Machine-learning estimates, not calculations

| compound | theory | interface separation energy [J/m²] |
|---|---|---|
| AlP(110)/LiO(11-20) | ML-estimated r²SCAN+rVV10 | 1.6 |
| CoSi₂(111)/Fe₄N(110) | ML-estimated r²SCAN+rVV10 | 3.9 |